Approximate values from a learned model.

tetragonal MgNb₂Si₂ (P4/mbm) by ML-r2SCAN → ħω of the lowest plasmon 19.1 eV
tetragonal La₄AgAl₃ (I4/mmm) by ML-r2SCAN → ħω of the lowest plasmon 11.7 eV
CaPd4Ga3 (P4/mmm) by ML-r2SCAN → ħω of the lowest plasmon 12.9 eV
tetragonal CaTaRh₂ (P4/mmm) by ML-r2SCAN → ħω of the lowest plasmon 11.9 eV